| Formula | Symmetry | Case | Theory | Remark | Result |
|---|---|---|---|---|---|
| (211) Y12ReB28Os3 surface | I-43m, cubic | - | an ML model of the study of adsorption in HSE06 (starting from r2SCAN+rVV10's structures) | - | hydrogen adsorption energy calculated with the HSE06 hybrid functional -1.40 eV |
| Ba4Y2Zn7O15 | Cmmm | neutral O vacancy, O-rich | ML-DFT (r2SCAN) | - | E_form 1.45 eV |
| melt-quenched amorphous Te94Ge6 | - | - | ML-r2SCAN+rVV10 | a learned potential made the glass | Young modulus 19.0 GPa |
| RhBi on top of Ge(110) | - | - | ML-r2SCAN with HSE06 band edges | this method failed a lab check | Φ_Bn 0.66 eV |